Predictions of a model fitted to DFT for real and hypothetical materials:

We ran ML-r2SCAN meta-GGA on tetragonal Ba2NaPt3Ge4 (P-4m2, No. 115) and found that its C11 is 131 GPa. We ran ML-r²SCAN+U on monoclinic Ca2AgNbO6 (P21/c, No. 14) and found that its C11 is 208 GPa. When tetragonal CrIr6Sb (P4/mmm, No. 123) is calculated with ML-r2SCAN meta-GGA, the C11 is 508 GPa. We ran ML-r2SCAN meta-GGA on Nb2AlInGa2Fe6 (I-4) and found that its C11 is 244 GPa. We ran ML-r²SCAN+rVV10 on orthorhombic SrRh2Bi (Pmmn, No. 59) and found that its C11 is 132 GPa. We ran ML-r2SCAN meta-GGA on Sr2NiZn3 (P2/m) and found that its C11 is 60 GPa. We ran ML-r2SCAN meta-GGA on monoclinic Sc3Zn8Sn2Au4 (Pm, No. 6) and found that its C11 is 140 GPa. When Sr8AgBi5 (I-4) is calculated with ML-r²SCAN+rVV10, the C11 is 62 GPa. We ran ML-r²SCAN+rVV10 on La2Bi3Te4Ir2Au3 (P1) and found that its C11 is 99 GPa. We ran ML-r2SCAN meta-GGA on tetragonal YNi7Ge2 (I4/mmm, No. 139) and found that its C11 is 215 GPa. We ran ML-r2SCAN meta-GGA on tetragonal La4YGa5 (P4/mmm, No. 123) and found that its C11 is 79 GPa. When Ca2Ti3Si4 (Cm) is calculated with ML-r2SCAN meta-GGA, the C11 is 158 GPa. We ran ML-r2SCAN meta-GGA on cubic BaLaSc2AlSn2 (Fm-3m, No. 225) and found that its C11 is 83 GPa. When tetragonal Ba2Pt4Zn3Sb (P-4m2, No. 115) is calculated with ML-r2SCAN meta-GGA, the C11 is 129 GPa. We ran ML-r2SCAN meta-GGA on rhombohedral Ca2Zn9Cu14Si10 (R-3m, No. 166) and found that its C11 is 207 GPa. When monoclinic IrFe6Se6 (C2/m, No. 12) is calculated with ML-r²SCAN+rVV10, the C11 is 81 GPa. We ran ML-r2SCAN meta-GGA on tetragonal YZrN (I4/mmm, No. 139) and found that its C11 is 217 GPa. When hexagonal HfMo2In2C2 (P63/mmc, No. 194) is calculated with ML-r2SCAN meta-GGA, the C11 is 309 GPa. When tetragonal BaCa3Te4 (P4/mmm, No. 123) is calculated with ML-r²SCAN+rVV10, the C11 is 69 GPa. When tetragonal La2Cu4GaSi3 (P-4m2, No. 115) is calculated with ML-r2SCAN meta-GGA, the C11 is 195 GPa. We ran ML-r2SCAN meta-GGA on Zr2YPt3Si4 (P-4m2) and found that its C11 is 240 GPa. When orthorhombic CaZrNi2N4 (Amm2, No. 38) is calculated with ML-r2SCAN meta-GGA, the C11 is 239 GPa. When orthorhombic Tm2Ti2Zn3Cd6Rh3 (Imma, No. 74) is calculated with ML-r2SCAN meta-GGA, the C11 is 155 GPa. When cubic Ba4Ir6Se19 (I23, No. 197) is calculated with ML-r2SCAN meta-GGA, the C11 is 100 GPa.